formula	symmetry	case	method	remark	result
junction between In0.125Ga0.875As0.1875Sb0.8125 and Al0.875Ga0.125P0.0625Sb0.9375 grown on GaAs(001)	-	-	ML-HSE06 with spin–orbit coupling	this method failed a lab check	electron barrier from the first layer into the second -0.13 eV
NaAsS2 (11-1) surface	C2/c	from the bulk band edges	ML-DFT (r2SCAN)	-	ionization potential 5.04 eV
SrHf2Cl6·5H2O	C2/c	-	ML-r2SCAN+rVV10	-	bulk modulus 23.7 GPa
La (111) on a LiYF4 (101) substrate	-	-	ML-r2SCAN+rVV10	this method failed a lab check	work of separation 0.72 J/m²
ScAlF6	P312	-	ML-DFT (r2SCAN)	-	hole mass 7.8 m_e
RbAlH2AsO4F3	C2/c	-	ML-DFT (r2SCAN)	-	bulk modulus 34.9 GPa
Sr2Zr3Al2Sb3PdAu4	Pmm2	-	ML-DFT (r2SCAN)	-	energy of formation -0.82 eV per atom
K2Se (dipotassium selenide)	Pnma	arsenic at the selenium position	an ML model of the study of a defect (r2SCAN, against HSE06's band edges)	further charges may be stable	defect's formation energy in mid-gap, under the growth that favours it 0.64 eV
junction between Ba0.5Pb0.5Hf0.25Ge0.75O3 and KNbO3 grown on PbSnO3(001)	-	-	an ML model of a dielectric-dependent hybrid with spin–orbit coupling	this method failed a lab check	hole barrier from the first layer into the second 0.21 eV
BiTa2S7 (110) surface	P2_1/m	-	ML-r2SCAN+rVV10	-	work function 5.08 eV
Zn6In2Si3Ni9Hg (1-10) surface	P1	-	ML-RPBE	-	adsorption energy of H by RPBE -0.28 eV
CdSeO3 (cadmium selenite)	P2_1/c	-	ML-HSEsol	-	predicted band gap 4.97 eV
Hf3V5Ga3SiN4	Pmm2	-	ML-DFT (r2SCAN)	-	predicted band gap 0.00 eV
Cu2GeS3 (copper germanium sulphide)	Fdd2	-	ML-DFT (r2SCAN)	-	bulk modulus 82 GPa
Sb4Se5S	P-3m1	-	ML-DFT (r2SCAN)	-	mean electron mass 0.203 electron masses
CsTlPu2Cl8	P2/m	neutral plutonium vacancy, Pu-rich	ML-r2SCAN+rVV10	-	defect formation energy 6.55 eV
amorphous nickel-tantalum-aluminum-silicon (58 at.% Ni, 18 at.% Ta, 12 at.% Al and 12 at.% Si)	-	-	ML-DFT (r2SCAN)	a learned potential made the glass; the modulus is about 15% above a fully relaxed glass's	Young's modulus 150 GPa
melt-quenched amorphous Si0.098C0.829N0.073:H (18 at.% H, 2.760 g/cc)	-	-	ML-r2SCAN+rVV10	a learned potential made the glass	Young's modulus 378 GPa
melt-quenched amorphous Ge21.7Mg15.5Y1.6O61.2	-	-	ML-DFT (r2SCAN)	a learned potential made the glass	formation energy -2.46 eV/atom
amorphous Ho2O3 on Si3Ge	-	-	ML-r2SCAN with hybrid band edges	a learned potential made the glass; this method failed a lab check; 4f levels left out	electron barrier 1.75 eV
Cs6HfSnTe3Se3	Pc	-	ML-DFT (r2SCAN)	-	electronic permittivity by r2SCAN 4.13
CaTl2Bi2O5 (110) surface	Pbcn	-	ML-r2SCAN+U+rVV10	-	ionization potential 4.94 eV
Ba2SnCaSe4	P2/m	at 300 K	ML-r2SCAN+rVV10	-	isotopically pure lattice thermal conductivity 1.35 W/(m K)
YPt2Si2	P4/nmm	neutral Si vacancy, Si-rich	ML-DFT (r2SCAN)	-	defect formation energy 1.19 eV